ML estimates for materials that may not exist (not calculations):

compound, space group, functional, Drude plasma frequency [eV]
CaAgAuAl2, I-4m2, ML-DFT-r2SCAN, 6.33
Cu6ZnGa3, "P21/m, no. 11", ML-DFT-r2SCAN, 7.42
Sr2GdAl2In10, "R3m, no. 160", ML-DFT-r2SCAN, 4.08
Ta4Ir4Sn3Sb, "P-43m, no. 215", ML-DFT-r2SCAN, 2.63